Estimates for ideal, clean interfaces

ε-GaSe (0001)/SnTe (100) junction by estimated r2SCAN+rVV10 → ideal work of separation 0.27 J m⁻²
C2/m Hf2Te(001) on P63/mmc Cr2AlC(0001) by estimated r2SCAN+rVV10 → ideal work of separation 2.71 J m⁻²